Estimated by a model fitted to DFT

## hexagonal Ta₂GaC(0001) grown on trigonal Tm₂O₂S(0001)
surrogate r2SCAN+rVV10 results
remark: this method failed a lab check: work of separation
separation work: 2.57 J m-2

## γ-Ni(100) grown on rhombohedral BaSiF₆(112̄0)
surrogate r2SCAN+rVV10 results
remark: this method failed a lab check: work of separation
separation work: 0.45 J m-2

## hexagonal Zr₅Ge₃(101̄0) grown on tetragonal Mo₂B(001)
surrogate r2SCAN+rVV10 results
separation work: 4.38 J m-2

## cubic Co₂MnGa(100) grown on tetragonal Cu₂ZnSnSe₄(100)
surrogate r2SCAN+rVV10 results
remark: this method failed a lab check: work of separation
separation work: 2.49 J m-2

## SnSe(010) [Cmcm] grown on tetragonal SrS₂(001)
surrogate r2SCAN+rVV10 results
separation work: 0.31 J m-2

## hexagonal NiSb(101̄0) grown on orthorhombic InGaN₂(100) [wurtzite (11-20)]
surrogate r2SCAN+rVV10 results
remark: this method failed a lab check: work of separation
separation work: 1.61 J m-2

## orthorhombic MgGeN₂(120) grown on orthorhombic KCuO₂(110)
surrogate r2SCAN+rVV10 results
separation work: 1 J m-2

## Ta(110) on WC-ended W2C(110) (ζ-Fe2N structure)
surrogate r2SCAN+rVV10 results
remark: this method has passed no lab check, and failed one on pairs that react
ideal work of separation (W_sep): 5.16 J m-2

## Pm-3m YMg(100) on Cmc21 K2Se3(110)
surrogate r2SCAN+rVV10 results
remark: this method failed a lab check: work of separation
separation work: 3.47 J m-2

## tetragonal Pt₃Ge(101) grown on hexagonal ZnO(0001)B
surrogate r2SCAN+rVV10 results
remark: this method failed a lab check: work of separation
separation work: 1.85 J m-2

## cubic Ba₃SnO(100) grown on α-Ti₃AlC₂(0001)
surrogate r2SCAN+rVV10 results
separation work: 2.06 J m-2

## cubic Sc₃InN(110) grown on trigonal GeO₂(101̄0)
surrogate r2SCAN+rVV10 results
remark: this method failed a lab check: work of separation
separation work: 3.98 J m-2

## tetragonal Rb₂HgO₂(001) grown on monoclinic NdS₂(010)
surrogate r2SCAN+rVV10 results
separation work: 0.57 J m-2

## P-3m1 CaO2H2(0001) on Fm-3m SrF2(111)
surrogate r2SCAN+rVV10 results
separation work: 0.39 J m-2

## cubic ScAl₃(110) grown on orthorhombic Nd₂S₃(101)
surrogate r2SCAN+rVV10 results
remark: this method failed a lab check: work of separation
separation work: 1.21 J m-2

## P63/mmc Ta3AlC2(0001) on Fm-3m TaC(100)
surrogate r2SCAN+rVV10 results
separation work: 3.91 J m-2

## rock salt-structured TiC(110)–Ir(001) interface
surrogate r2SCAN+rVV10 results
remark: this method has passed no lab check, and failed one on pairs that react
ideal work of separation (W_sep): 5.67 J m-2

## β-Co(111) grown on cubic PtAl(110)
surrogate r2SCAN+rVV10 results
separation work: 3.23 J m-2

## CsCl-type YAg(100) grown on body-centered cubic Nb(110)
surrogate r2SCAN+rVV10 results
separation work: 2.84 J m-2

## L12 Ni₃Si(111) grown on orthorhombic V₆Si₅(110)
surrogate r2SCAN+rVV10 results
separation work: 4.28 J m-2

## orthorhombic Mo₂C(101) grown on face-centered cubic Au(100)
surrogate r2SCAN+rVV10 results
separation work: 3.17 J m-2

## hexagonal Ti(0001) grown on rhombohedral Ti₅Al₂C₃(0001)
surrogate r2SCAN+rVV10 results
separation work: 4.42 J m-2

## Fm-3m Pt(111) on Fd-3m HfW2(111)
surrogate r2SCAN+rVV10 results
separation work: 6.33 J m-2

## P-6m2 LiPd(0001) on P6/mmm YB2(11-20)
surrogate r2SCAN+rVV10 results
separation work: 3.1 J m-2